Ca3 Sr4 (Immm) | ML-DFT (r2SCAN) | shear modulus 7.0 GPa